Q: What does ML-r2SCAN give for MgCo2Be8Si in I-42d?
A: The bulk modulus is 150 GPa.

Q: What does ML-r2SCAN+D4 give for Li2EuCu2Te4 in C2/m?
A: The bulk modulus is 32.0 GPa.

Q: What does ML-r2SCAN give for the Pd-Pt-Al-Sn compound PdPtAl3Sn2 in P2?
A: The bulk modulus is 108 GPa.

Q: What does ML-r2SCAN+rVV10 give for the tin indium fluoride SnInF6 in C2/m?
A: The bulk modulus is 30.0 GPa.

Q: What does ML-r2SCAN give for the Pd-V-Sn compound PdV2Sn in Cmcm?
A: The bulk modulus is 123 GPa.

Q: What does ML-r2SCAN give for Y6MoCr in I4/mmm?
A: The bulk modulus is 47.8 GPa.

Q: What does ML-r2SCAN give for the V-Co-In compound VCo3In2 in P4/mmm?
A: The bulk modulus is 136 GPa.

Task: estimate the ML-r2SCAN result for MgTiPd2Cu2Al2 in P-4m2.
Answer: bulk modulus 141 GPa

Q: What does ML-r2SCAN give for the In-Ni-Sn compound In4Ni5Sn4 in P-43m?
A: The bulk modulus is 100 GPa.

Q: What does ML-r2SCAN give for Hf3TiCo16B16 in I41/acd?
A: The bulk modulus is 272 GPa.

Task: estimate the ML-r2SCAN result for the Th-Ti-Ga compound Th2TiGa in P1.
Answer: bulk modulus 72 GPa

Task: estimate the ML-r2SCAN+U result for Ra2MnFe2O6 in C2/m.
Answer: bulk modulus 95 GPa

Q: What does ML-r2SCAN give for GdTiNbO6 in Pnc2?
A: The bulk modulus is 166 GPa.

Task: estimate the ML-r2SCAN result for Sc2InSn in P4/mmm.
Answer: bulk modulus 74 GPa

Task: estimate the ML-r2SCAN+rVV10 result for BaSeI in P2.
Answer: bulk modulus 24.3 GPa

Q: What does ML-r2SCAN+rVV10 give for Al5As3SeS2 in P21/c?
A: The bulk modulus is 44.6 GPa.